Surrogate-model predictions

ML-estimated r2SCAN+rVV10 gives KTbS2 (0001) with a PtIn2 (111) overlayer (remark: this method failed a lab check: work of separation) a W_sep of 0.37 J m-2.